This thesis concerns Cd6Ge6O24H12, which has an ML-estimated band gap E_g of 4.37 eV.
This thesis concerns CsGaGeO4, which has an ML-estimated volume per atom of 17.71 Å³.
This thesis concerns cadmium sulfite (CdSO3), which has an ML-estimated hardness of 2.80 gigapascals.
This thesis concerns Zr3AlNO, which has an ML-estimated longitudinal sound velocity of 7.1 km/s.